{"formula": "Ag2InAlSe4", "sg": "I-4", "xc": "ML-r2SCAN+rVV10", "remark": "without LO-TO splitting", "highest phonon wavenumber at q = 0 (without LO–TO splitting) [1/cm]": 355}
{"formula": "CoHfSbO6", "sg": "P42nm", "xc": "ML-r2SCAN+U", "remark": "without LO-TO splitting", "highest phonon wavenumber at q = 0 (without LO–TO splitting) [1/cm]": 797}
{"formula": "F20 I2 Li6 Pd3 Sn2", "sg": "I-42m", "xc": "ML-PBE0", "remark": "without LO-TO splitting", "highest phonon wavenumber at q = 0 (without LO–TO splitting) [1/cm]": 623}
{"formula": "Ba4 Cu3 Ge2 In3 S12", "sg": "P-1", "xc": "ML-r²SCAN", "remark": "without LO-TO splitting", "highest phonon wavenumber at q = 0 (without LO–TO splitting) [1/cm]": 383}
{"formula": "Ga2Al2SnO8", "sg": "C2/m", "xc": "ML-r²SCAN", "remark": "without LO-TO splitting", "highest phonon wavenumber at q = 0 (without LO–TO splitting) [1/cm]": 820}
{"formula": "Ge4 O13 Ru1 Sr1 Te1", "sg": "P1", "xc": "ML-r²SCAN", "remark": "without LO-TO splitting", "highest phonon wavenumber at q = 0 (without LO–TO splitting) [1/cm]": 858}
{"formula": "P1 V1 Zn1", "sg": "Pnma", "xc": "ML-r²SCAN", "remark": "without LO-TO splitting", "highest phonon wavenumber at q = 0 (without LO–TO splitting) [1/cm]": 387}
{"formula": "C3 Ca2 Mg1 O9", "sg": "P2₁2₁2₁", "xc": "ML-r²SCAN", "remark": "without LO-TO splitting", "highest phonon wavenumber at q = 0 (without LO–TO splitting) [1/cm]": 1571}
{"formula": "Be3 Hg1 I8", "sg": "Cc", "xc": "ML-r2SCAN+rVV10", "remark": "without LO-TO splitting", "highest phonon wavenumber at q = 0 (without LO–TO splitting) [1/cm]": 535}
{"formula": "Cd3 Hg1 Se4", "sg": "Pmn2₁", "xc": "ML-r2SCAN+rVV10", "remark": "without LO-TO splitting", "highest phonon wavenumber at q = 0 (without LO–TO splitting) [1/cm]": 194}
{"formula": "P₂H₆C₂NO₃", "sg": "P-1", "xc": "ML-r²SCAN", "remark": "without LO-TO splitting", "highest phonon wavenumber at q = 0 (without LO–TO splitting) [1/cm]": 3183}
{"formula": "Cs2V3As3O16", "sg": "P4/nmm", "xc": "ML-HSEsol", "remark": "without LO-TO splitting", "highest phonon wavenumber at q = 0 (without LO–TO splitting) [1/cm]": 1074}
{"formula": "Bi1 Fe7 Te12", "sg": "C2/m", "xc": "ML-r2SCAN+rVV10", "remark": "without LO-TO splitting", "highest phonon wavenumber at q = 0 (without LO–TO splitting) [1/cm]": 232}
{"formula": "Ba3 Cr3 Nb1 O14 Si2", "sg": "P321", "xc": "ML-r²SCAN", "remark": "without LO-TO splitting", "highest phonon wavenumber at q = 0 (without LO–TO splitting) [1/cm]": 971}
{"formula": "O4 Sm1 Y1", "sg": "P2₁/m", "xc": "ML-r2SCAN0", "remark": "without LO-TO splitting", "highest phonon wavenumber at q = 0 (without LO–TO splitting) [1/cm]": 942}
{"formula": "H2 O8 Se2 Zn1", "sg": "P2₁/c", "xc": "ML-r²SCAN", "remark": "without LO-TO splitting", "highest phonon wavenumber at q = 0 (without LO–TO splitting) [1/cm]": 3270}
{"formula": "cesium metaarsenite", "sg": "C2/m", "xc": "ML-r²SCAN", "remark": "without LO-TO splitting", "highest phonon wavenumber at q = 0 (without LO–TO splitting) [1/cm]": 804}
{"formula": "Ba3 O12 Pt2 Sn2 Sr1", "sg": "P2/m", "xc": "ML-r²SCAN", "remark": "without LO-TO splitting", "highest phonon wavenumber at q = 0 (without LO–TO splitting) [1/cm]": 736}
{"formula": "CsBr", "sg": "Fm-3m", "xc": "ML-r2SCAN+rVV10", "remark": "without LO-TO splitting", "highest phonon wavenumber at q = 0 (without LO–TO splitting) [1/cm]": 105}
{"formula": "BaRuMoO6", "sg": "P312", "xc": "ML-r²SCAN", "remark": "without LO-TO splitting", "highest phonon wavenumber at q = 0 (without LO–TO splitting) [1/cm]": 725}
{"formula": "Ag1 C3 N5 O5", "sg": "P2₁/c", "xc": "ML-r²SCAN", "remark": "without LO-TO splitting", "highest phonon wavenumber at q = 0 (without LO–TO splitting) [1/cm]": 2066}
{"formula": "Be3 Se4 Zn1", "sg": "P-43m", "xc": "ML-r2SCAN+rVV10", "remark": "without LO-TO splitting", "highest phonon wavenumber at q = 0 (without LO–TO splitting) [1/cm]": 545}
{"formula": "Na5Ce3S8", "sg": "R-3m", "xc": "ML-r²SCAN", "remark": "without LO-TO splitting", "highest phonon wavenumber at q = 0 (without LO–TO splitting) [1/cm]": 283}
{"formula": "Ag1 Ca1 H6 Rh1", "sg": "F-43m", "xc": "ML-r²SCAN", "remark": "without LO-TO splitting", "highest phonon wavenumber at q = 0 (without LO–TO splitting) [1/cm]": 2003}